These calculated values have been blurred a little, so none is exact.

Property: ΦBn shift; system: the P-doped a-Ti₀.₅₀Si₀.₅₀/Si contact (sample 14, dopant on Si site 4 in plane 5, with 4 Si neighbors); approximate HSE06 + SOC value: about -0.7 eV.
In the case of the Nb (100)–single-layer PdSe₂ interface (remark: the sheet didn't stay whole), the work of separation without relaxation from approximate r2SCAN+rVV10 is about 6.64 J/m2.
Our approximate HSE06 hybrid DFT estimate of the metastable E_CBM - E(2+/+) for a N–Mg defect pair (N_O–Mg_Zn) in IGZO (P2/m, alloy with ordered site occupancy) is about 1.77 eV.
If you need the separation work for the Bi₂O₃ (010) (bismite type)/Fe (110) interface (remark: this method failed a lab check: a work of adhesion's change between two substrates), approximate r2SCAN+rVV10 gives 1.01 J/m2.
We report the approximate HSE06 hybrid DFT segregation energy relative to bulk germanium for Mg in place of Ge or Si at the interface of Si0.5Ge0.5 on Ge(001) (1.55×10¹⁴ per cm²) (remark: the alloy is an ordered stand-in) as 0.1 eV.
If you need the ΦBp for monolayer MoSSe (Se side down) on Tl(10-10) (remark: this method failed a lab check: a barrier's change between two contacts, against spectra), approximate r2SCAN+rVV10 with HSE06 band edges gives about 1.59 eV.
Approximate r2SCAN (Ansatz, unrelaxed) predicts the ΦBn shift for As for Si in plane 1 (site 1, with 3 Ge and 1 Si as neighbours) at a contact of amorphous Ti0.50(Si,Ge)0.50 on Si0.5Ge0.5, sample 15 to be -0.5 eV.
Method: approximate HSE06 hybrid DFT; property: pair binding energy (neutral defects, energy cost of separating the pair); structure: a H–vacancy defect pair (Hᵢ–v_O) in cubic scandium oxide (remark: the atom fills the vacancy); value: about 2.6 eV.
The short answer is that the approximate r2SCAN (VASP, relaxed) ΦBn shift for the Sn-on-Si substitution with 6 Ti and 2 Si neighbours in the film of the a-Ti₀.₅₀Si₀.₅₀-on-Si contact (site 5, sample 7) is about -0.2 eV.
This section concerns the In₀.₆₂₅Al₀.₃₇₅As₀.₃₁₂₅P₀.₆₈₇₅/AlGaAs (68.75% Al) heterojunction, strained to GaAs (001), whose conduction band offset (second layer relative to the first layer) in approximate HSE06 + SOC is -0.1 eV.
The approximate r2SCAN meta-GGA data give the segregation energy at the most favourable site for the Au host with Nb solute at T = 500 K as -0.36 eV.
For a Si–P defect pair (Si_Hf–P_Si) in zircon-type hafnium silicate (remark: P_Si–Si_Hf(-4) may not be converged; P_Si–Si_Hf(-5) can rearrange into a lower defect; P_Si–Si_Hf(-5) may not be converged; the host may rearrange around P_Si–Si_Hf(-4)), the E(4−/5−) - E_VBM expected from approximate r2SCAN meta-GGA is about 5.38 eV.
